Crystal  Space group  Functional  Remark  Result
IrCrAlSi  F-43m  ML-r2SCAN meta-GGA  -  plasma frequency ωp 2.77 eV
Ba2SeS(10-11) surface  R-3m  ML-r2SCAN meta-GGA  -  E_vac − E_VBM 4.57 eV
Ta host with N solute at T = 850 K  -  ML-r2SCAN meta-GGA  -  segregation free energy at grain boundaries (ΔF_seg) -1.22 eV
C10H6ClNO  P21/c  ML-r2SCAN meta-GGA  -  hole mass 6.1 m₀
La3Ti on amorphous HfO2  -  ML-r2SCAN meta-GGA  a learned potential made the glass  work of separation W_sep without relaxation 3.28 J m⁻²
PdNiCsF6  I4mm  ML-r2SCAN meta-GGA  -  hole mass 3.5 m₀
Pb4Bi2O7  P-1  ML-r2SCAN+rVV10  -  shear modulus 14.4 GPa
amorphous Sn67Si18In10Zn5 oxide  -  ML-r2SCAN meta-GGA  a learned potential made the glass  εs 12.8
Fe11MnCe3Si6B3(10-1) surface  P21/m  ML-RPBE  -  RPBE-calculated oxygen adsorption energy ΔE_O* -1.76 eV
scandium(0001)–TaN-terminated tantalum nitride (10−11) (tungsten carbide structure) interface  -  ML-r2SCAN+rVV10  this method failed a lab check  work of interfacial separation per unit area 3.95 J m⁻²
cobalt aluminide (110)–strontium hafnate (001) (orthorhombic perovskite type) interface  -  ML-r2SCAN+rVV10  this method failed a lab check  work of interfacial separation per unit area 1.53 J m⁻²
Mo2WN6(011) surface  Pnma  ML-r2SCAN meta-GGA  -  E_vac − E_VBM 6.12 eV